Machine-learned estimates follow: all values approximate what the named method would give, and none is a calculation or measurement. Some random noise has been added.

ML-estimated HSE06 pair binding strength (energy by which the neutral pair lies below its separate neutral constituents) for the nearest-neighbour configuration of one Fe atom in an interstitial position and an extra B atom between lattice sites in Ge: 2.1 eV.
If ML-estimated HSE06 is used for an interstitial Mo atom bound to the vacancy-centred As3V cluster in Ge (Fd-3m), the resulting interstitial binding energy (relative to the existing neutral cluster and a distant neutral interstitial, positive if bound) is about 2.16 eV.
In the ML-estimated HSE06 description of an interstitial Mn atom and the Ga-on-Si substitution on neighbouring sites in SiGe, ordered as zinc blende (the real alloy is random), the neutral-pair binding energy (positive when the pair is more stable than its separate neutral parts) is 0.9 eV.
We report the ML-estimated HSE06 neutral-interstitial binding energy for germanium containing an interstitial W atom attached to a single Sb4V defect as 1.32 eV.
Evaluating the binding energy (energy released when two neutral defects form a neutral pair) for the nearest-neighbour pair of one W atom in place of a host Ge atom and S at a site normally held by Si in SiGe, ordered as zinc blende (the real alloy is random) with ML-estimated HSE06 gives about 1.9 eV.
The neutral-interstitial binding energy that ML-estimated HSE06 assigns to a vacancy whose nearest neighbours include three N in silicon with an extra Hf atom between lattice sites attached is 2.30 eV.
Here the binding energy for the Ca-on-Ge substitution and Ni at a site normally held by Ge side by side in germanium (remark: all defects neutral) is given by ML-estimated HSE06 as about 1.7 eV.
[ML-estimated HSE06] The neutral-pair binding energy for C at an interstitial site with the Pt_i defect as its nearest neighbour in Ge is 1.39 eV.
